Approximate values from a learned model for real and hypothetical materials (not first-principles results):

Calculations on triclinic C10H16I2N2O2S (P-1, triclinic) with ML-r²SCAN+rVV10 yield an estimated bandgap energy of 2.78 eV.

With ML-r²SCAN, we obtain for TaNi on a hafnium oxide substrate (remark: a learned potential made the glass; this method failed a lab check) an effective workfunction Φ_eff of 3.88 eV.

Calculations on ScCoAl2 (Cmcm) with ML-r²SCAN yield a shear modulus G of 55 GPa.

Calculations on the (2 1 0) surface of cubic Pd3Se4 (Fd-3m, cubic) with an ML model of the study of adsorption in HSE06 (starting from r²SCAN's structures) yield a HSE06-calculated sulfur adsorption energy ΔE_S of 0.22 eV.

With ML-r²SCAN, we obtain for monoclinic Zn5SnSb6Rh (C2, monoclinic) a shear modulus G of 21.4 GPa.

With ML-r²SCAN, we obtain for the (0 1 3) surface of orthorhombic LaNi5Ge3 (Pmmn, orthorhombic) a surface formation energy of 1.43 J/m2.

Calculations on the point defect Cd_Si in rhombohedral NiSi64 (R-3m, rhombohedral) with an ML model of the study of a defect (r²SCAN, against HSE06's band edges) (remark: further charges may be stable) yield an E_form (mid-gap Fermi level, growth conditions favoring the defect) of 2.06 eV.

With ML-r²SCAN, we obtain for 6H-SiC(000-1) contacted by RhBi an areal energy density of the interface of 0.75 J/m2.

With ML-HSEsol, we obtain for monoclinic Ca5Pb2OCl16 (Cm, monoclinic) an εs of 7.3.

With ML-r²SCAN, we obtain for the (3 0 1) surface of monoclinic MnSnVO6 (P21, monoclinic) a surface formation energy of 0.92 J/m2.

Calculations on VMg on a hafnium oxide substrate with ML-r²SCAN (remark: a learned potential made the glass) yield an unrelaxed W_sep of 1.96 J/m2.

With ML-r²SCAN, we obtain for In2AsP(001) contacted by ZrIr2 an areal energy density of the interface of 0.58 J/m2.

Calculations on orthorhombic magnesium germanium nitride (120) on top of monoclinic gallium oxide (100) with ML-r²SCAN+rVV10 (remark: this method failed a lab check) yield an interface separation energy of 1.67 J/m2.

With ML-HSE, we obtain for rhombohedral TaV(PO4)3 (R3c, rhombohedral) a high-frequency dielectric constant of 3.30.

Calculations on vanadium at the bismuth position in rhombohedral bismuth oxide (R-3m, rhombohedral) with ML-DD-RSH-CAM (remark: further charges may be stable) yield a (1+/0) charge transition level above the VBM of 1.63 eV.

Calculations on the (3 1 1) surface of tetragonal Sc2Rh5AlB2 (P4/mbm, tetragonal) with ML-r²SCAN yield a surface formation energy of 2.29 J/m2.

With ML-r²SCAN+rVV10, we obtain for orthorhombic Ag3Sn(100) on top of cubic silicon(110), fit 2 (remark: this method failed a lab check) an interface separation energy of 1.78 J/m2.

Calculations on the point defect S_Cd in cubic ordered CdS0.25Se0.75 (P-43m, cubic) with ML-HSE (remark: further charges may be stable) yield a (1+/0) charge transition level above the VBM of 0.48 eV.

With ML-r²SCAN+rVV10, we obtain for the (2 0 1) surface of tetragonal CdBeTe2 (P-4m2, tetragonal) (from the bulk band edges) a VBM depth below vacuum of 5.33 eV.

With ML-r²SCAN, we obtain for the (1 0 -2) surface of monoclinic NaYGe2O6 (C2/c, monoclinic) a VBM depth below vacuum of 6.57 eV.

With ML-r²SCAN+rVV10, we obtain for a-S46Sb27Se27 (remark: a learned potential made the glass) an E_form of -0.08 eV atom⁻¹.

Calculations on LaPr3Mg2Si2O12 (R-3) with ML-r²SCAN yield an εs of 24.9.

With ML-r²SCAN, we obtain for trigonal zinc hexafluorogermanate (P-31c, trigonal) a shear modulus G of 37.2 GPa.

With ML-r²SCAN, we obtain for hexagonal TmZnIn (P63/mmc, hexagonal) a Drude plasma energy ħΩ_p of 4.50 eV.

Calculations on the (0 0 1) surface of tetragonal Zn6Mn2As2S5 (I-4m2, tetragonal) with ML-r²SCAN+rVV10 yield a surface formation energy of 0.84 J/m2.

Calculations on bilayer AgBiP2Se6 with ML-r²SCAN+rVV10 (remark: this method failed a lab check) yield a separation work of 0.262 J/m2.

Calculations on monoclinic NH4VO(AsO4)·H2O (P21, monoclinic) with ML-r²SCAN+U+rVV10 yield an electron effective mass of 14.4 mₑ.

Calculations on ZrOs on N-terminated diamond(111) with ML-r²SCAN with HSE06 band edges (remark: this method failed a lab check) yield an electron barrier height of 1.67 eV.

Calculations on the (0 1 0) surface of orthorhombic Tl2Ag2GeTe4 (Fmm2, orthorhombic) with ML-r²SCAN yield a VBM depth below vacuum of 4.53 eV.

Calculations on monoclinic germanium disulfide (001) on a hexagonal SrIn2P2(0001) substrate with ML-r²SCAN+rVV10 with HSE06 band edges yield a valence-band edge of GeS2 above that of SrIn2P2 of -2.01 eV.

Calculations on the rhodium ditelluride/monolayer palladium diselenide contact with ML-r²SCAN+rVV10 yield an unrelaxed work of adhesion of 0.33 J/m2.

With ML-r²SCAN, we obtain for monoclinic Y2Pt2PbS8 (Pm, monoclinic) an effective mass of holes of 1.29 mₑ.